Machine-learning estimates, not calculations

According to estimated HSE06, the Nb_Zr-Nb_Zr complex in monoclinic ZrO2 in P21/c has a binding energy (positive if they attract) (Nb_Zr(0) + Nb_Zr(0) → Nb_Zr–Nb_Zr(0)) of 0.12 eV.
According to ML-estimated HSE06, the P_Sn-Na_Sn complex in tetragonal SnO has a binding energy (positive if they attract) (Na_Sn(-1) + P_Sn(+1) → Na_Sn–P_Sn(0)) of 0.58 eV.
At the ML-HSE06 level, La on Zn's site next to interstitial Cl in zinc-blende ZnS in F-43m shows a binding energy (positive if they attract) (La_Zn(+1) + Cl_i(-1) → La_Zn–Cl_i(0)) of 0.77 eV.
According to ML-estimated HSE06, the V_Si-As_Si complex in beta-Si3N4 has a binding energy (positive if they attract) (Fermi level at mid-gap) of 2.15 eV.
At the surrogate HSE06 level, Ca on Al's site next to Cu on Al's site in α-Al2O3 in R-3c shows a binding energy (positive if they attract) (Ca_Al(0) + Cu_Al(+1) → Ca_Al–Cu_Al(+1)) of 0.86 eV.
According to surrogate HSE06, the W_Hf-Br_O complex in monoclinic HfO2 has a binding energy (positive if they attract) (Fermi level at mid-gap) of 0.07 eV.
At the surrogate HSE06 level, Mn on La's site next to interstitial N in hexagonal La2O3 in P-3m1 shows a binding energy (positive if they attract) (Mn_La(-3) + N_i(-1) → Mn_La–N_i(-4)) of 0.05 eV.
According to ML-HSE06, Cl on C's site next to N on Si's site in 4H-SiC in P63mc has a binding energy (positive if they attract) (Cl_C(+2) + N_Si(0) → Cl_C–N_Si(+2)) of 3.54 eV.
According to surrogate HSE06, the Cu_i-Sr_Si complex in alpha-quartz SiO2 in P3221 has a binding energy (positive if they attract) (Sr_Si(0) + Cu_i(+2) → Sr_Si–Cu_i(+2)) of 1.93 eV.
At the surrogate HSE06 level, a vacancy of N next to interstitial Li in wurtzite GaN in P63mc shows a binding energy (positive if they attract) (v_N(0) + Li_i(+1) → v_N–Li_i(+1)) of 0.51 eV.
According to ML-estimated HSE06, the Ta_Hf-Re_Hf complex in zircon-type HfSiO4 has a binding energy (positive if they attract) (Re_Hf(-3) + Ta_Hf(-1) → Re_Hf–Ta_Hf(-4)) of 0.07 eV.
At the ML-predicted HSE06 level, Ga on Hf's site next to interstitial O in HfZrO4 in Pc (an ordered alloy) shows a binding energy (positive if they attract) (Ga_Hf(0) + O_i(+2) → Ga_Hf–O_i(+2)) of 0.95 eV.
At the ML-estimated HSE06 level, the C_i-N_O complex in rock-salt MgO shows a binding energy (positive if they attract) (N_O(-1) + C_i(0) → N_O–C_i(-1)) of 1.13 eV.
According to surrogate HSE06, the N_O-Ga_Ce complex in ceria (CeO2) in Fm-3m has a binding energy (positive if they attract) (between neutral defects) of 1.87 eV.
According to surrogate HSE06, the Ga_Si-Al_Si complex in diamond cubic Si has a binding energy (positive if they attract) (between neutral defects) of 0.6 eV.
At the surrogate HSE06 level, Ag on Ga's site next to interstitial H in β-Ga2O3 in C2/m shows a binding energy (positive if they attract) (between neutral defects) of 3.67 eV.